- barium carbonate [Pmmn, no. 59], Liᵢ, in the growth that favours it most: ML-r²SCAN with HSE06 band edges (remark: further charges may be stable) formation energy with Fermi level in mid gap 1.42 eV
- Bi₂Te₂S [R3m, no. 160], V_Te, in the growth that favours it most: ML-r²SCAN+rVV10 with HSE06 band edges (remark: further charges may be stable) formation energy with Fermi level in mid gap 0.77 eV
- RaMg₃C₄O₁₂ [R32, no. 155], Tb_Mg, in the growth that favours it most: ML-r²SCAN with HSE06 band edges (remark: further charges may be stable) formation energy with Fermi level in mid gap 1.08 eV
- Al₃InO₆ [Pca2₁, no. 29], V_Al, in the growth that favours it most: ML-r²SCAN with HSE06 band edges (remark: further charges may be stable) formation energy with Fermi level in mid gap 3.95 eV
- Zr₃GeO₈ [I4̄2m, no. 121], Zrᵢ, in the growth that favours it most: ML-r²SCAN with HSE06 band edges (remark: further charges may be stable) formation energy with Fermi level in mid gap 4.63 eV
- C₂₀H₁₄Br₂O₂ [P1̄, no. 2], Br_C, in the growth that favours it most: ML-r²SCAN with HSE06 band edges (remark: further charges may be stable) formation energy with Fermi level in mid gap 2.64 eV
- AgYBaSe₃ [Cmcm, no. 63], Alᵢ: an ML model of the study of a defect (r²SCAN, against HSE06's band edges) (remark: further charges may be stable) defect's formation energy in mid-gap, under the growth that favours it 3.24 eV
- NbSe₂Cl₂ [P1̄, no. 2], Te_Cl: an ML model of the study of a defect (r²SCAN+rVV10, against HSE06's band edges) (remark: further charges may be stable) defect's formation energy in mid-gap, under the growth that favours it 0.98 eV
- holmium orthotantalate [C2/c, no. 15], Mo_Ta, in the growth that favours it most: ML-r²SCAN with HSE06 band edges (remark: further charges may be stable) formation energy with Fermi level in mid gap -0.25 eV
- BT2 [Pnma, no. 62], Ga_Ba, in the growth that favours it most: ML-r²SCAN with HSE06 band edges (remark: further charges may be stable) formation energy with Fermi level in mid gap 1.48 eV
- Cu2InAlS4 [I-42m], N on S's site, in the growth that favours it most: ML-r²SCAN with HSE06 band edges (remark: further charges may be stable) formation energy with Fermi level in mid gap 2.22 eV
- ScMoB4 [Pbam], interstitial H: an ML model of the study of a defect (r²SCAN+rVV10, against HSE06's band edges) (remark: further charges may be stable) defect's formation energy in mid-gap, under the growth that favours it 1.71 eV
- In₂Cu₂TeS₃ [C2, no. 5], Hᵢ: an ML model of the study of a defect (r²SCAN, against HSE06's band edges) (remark: further charges may be stable) defect's formation energy in mid-gap, under the growth that favours it 1.36 eV
- CaTe₃O₈ [C2/c, no. 15], Ti_O: an ML model of the study of a defect (r²SCAN+rVV10, against HSE06's band edges) (remark: further charges may be stable) defect's formation energy in mid-gap, under the growth that favours it 6.09 eV
- Al₂CaSr₂P₄ [C2/m, no. 12], Be_Al, in the growth that favours it most: ML-r²SCAN+rVV10 with HSE06 band edges (remark: further charges may be stable) formation energy with Fermi level in mid gap 0.45 eV
- CuSr₂O₂Br [R3̄m, no. 166], Hᵢ, in the growth that favours it most: ML-r²SCAN with HSE06 band edges (remark: further charges may be stable) formation energy with Fermi level in mid gap 1.77 eV
- WY₆O₁₂ [R3̄, no. 148], Al_W, in the growth that favours it most: ML-r²SCAN with HSE06 band edges (remark: further charges may be stable) formation energy with Fermi level in mid gap 1.45 eV
- tellurium [P3₁21, no. 152], Clᵢ: an ML model of the study of a defect (r²SCAN+rVV10, against HSE06's band edges) (remark: further charges may be stable) defect's formation energy in mid-gap, under the growth that favours it 1.70 eV
- ZnAlO₄B [Ccc2, no. 37], B_Al, in the growth that favours it most: ML-r²SCAN with HSE06 band edges (remark: further charges may be stable) formation energy with Fermi level in mid gap 0.59 eV
- distrontium titanate [I4/mmm, no. 139], Al_Ti: an ML model of the study of a defect (r²SCAN, against HSE06's band edges, with one trapped carrier's self-interaction removed) (remark: further charges may be stable) defect's formation energy in mid-gap, under the growth that favours it -0.27 eV
- strontium yttrium tantalate [P2₁/c, no. 14], Ti_Ta, in the growth that favours it most: ML-r²SCAN with HSE06 band edges (remark: further charges may be stable) formation energy with Fermi level in mid gap -0.04 eV
- CdCu₂SiS₄ [I4̄2m, no. 121], Li_Cd, in the growth that favours it most: ML-r²SCAN with HSE06 band edges (remark: further charges may be stable) formation energy with Fermi level in mid gap -0.18 eV
- 1:2 ordered perovskite barium magnesium tantalum oxide, La_Ba, in the growth that favours it most: ML-r²SCAN with HSE06 band edges (remark: further charges may be stable) formation energy with Fermi level in mid gap -1.51 eV
- antimony sesquioxide [P1̄, no. 2], O_Sb, in the growth that favours it most: ML-r²SCAN+rVV10 with HSE06 band edges (remark: further charges may be stable) formation energy with Fermi level in mid gap 2.67 eV